{"compound": "Y2Te2S", "space_group": "#63", "system": "at 300 K", "method": "ML-r2SCAN meta-GGA", "phononic part of the thermal conductivity [W/m·K]": 1.83}